1. strontium magnesium zinc sulfide SrMg₂₄Zn₇S₃₂ (P-43m), diffusion of interstitial magnesium, ion charge: 2, path: the easiest: ML-HSE06 on a learned potential's paths barrier height for migration 1.18 eV